At the ML-r2SCAN level, ZrRu2Ga2 [Pmmn] shows an interband imaginary permittivity ε″ at 5 eV of 10.3. According to ML-r2SCAN, YSnAs₂ (yttrium tin arsenide) [P4/nmm] has an interband imaginary permittivity ε″ at 3 eV of 15.7. At the ML-r2SCAN level, LiB3O5 [C2/c] shows an arithmetic mean of the phonon frequencies of 666 cm-1. According to ML-r²SCAN+rVV10, Zr₄H₂MnN₂O₅S [P2₁] has a single-crystal elastic constant C11 of 259 GPa. At the ML-r2SCAN level, ordered MgSnAs₁.₅P₀.₅ [C2] shows a polaronic electron mass of 0.104 mₑ. At the ML-r²SCAN+rVV10 shifted to the HSE06 gap level, Ca8SiH33C9N5 [C2/m] shows a photon energy at which the direct absorption coefficient reaches 10 μm⁻¹ of 4.94 eV. At the ML-r2SCAN level, LaLi3Ga [Cmcm] shows a lowest volume plasmon energy E_p of 11.2 eV. At the ML-r²SCAN+U level, Ca₅Cr₃O₁₂Br [P6₃] shows a μ_0M_s of 0.100 T.